{"formula": "triclinic LaNiW2O8", "sg": "P-1, no. 2", "xc": "ML-r2SCAN", "shear modulus of elasticity [GPa]": 50}